Estimates for ideal, clean interfaces

crystal, method, remark, work of separation W_sep [J m-2]
P6/mmm SrAg5(0001) on Cmc21 Sr2Nb2O7(010), surrogate r2SCAN+rVV10, this method failed a lab check: work of separation, 0.83
P6₃/mcm Sc₅Ge₃(101̄0) on top of P6₃/mcm Zr₅Al₃C(101̄1), surrogate r2SCAN+rVV10, -, 2.93
I4/mmm Sr₄P₂O(001) on top of Fm3̄m Rb₂PtCl₆(100), surrogate r2SCAN+rVV10, -, 0.5
F4̄3m InAs(111)A on top of P3̄m1 CaZn₂As₂(0001), surrogate r2SCAN+rVV10, -, 0.7